# Output of a DFT surrogate for possibly hypothetical materials (not calculations)

Q: What does ML-DD-RSH-CAM give for a phosphorus-on-indium antisite (P_In) in indium phosphide in P6_3mc, hexagonal (remark: further charges may be stable)?
A: The transition level below conduction band (0/-1) is 0.0 eV.

Task: estimate the ML-r²SCAN+U result for CeMoSbO6 in P-31c, trigonal.
Answer: hole mass (in the ab plane) 6 m_e

Q: What does ML-r²SCAN+rVV10 give for P0.31W0.28Bi0.25Sr0.16O2.15 glass (remark: a learned potential made the glass)?
A: The mean coordination of the cations is 5.3.

Task: estimate the ML-r²SCAN+U result for AlBiF6 in Fm-3m, cubic.
Answer: hydrostatic bulk modulus 89 GPa